Learned estimates of DFT results for possibly hypothetical materials (not simulated directly)

Zr₂Cu₂Ga₃ (space group Cmcm) was studied in ML-DFT (r2SCAN), where its formation energy from the elements equals -0.50 eV/atom.